Output of a DFT surrogate for materials that may not exist (not simulated directly):

Q: What does ML-DD-RSH-CAM give for interstitial W in CsAlW2O8 (Cc) (remark: further charges may be stable)?
A: The transition level ε(+1/0) measured from the VBM is 6.14 eV.